Estimates for ideal, clean interfaces

{"compound": "Pm-3m YZn(100) on Fm-3m BaSe(100)", "method": "surrogate r2SCAN+rVV10", "remark": "this method failed a lab check: work of separation", "work of separation [J/m²]": 0.84}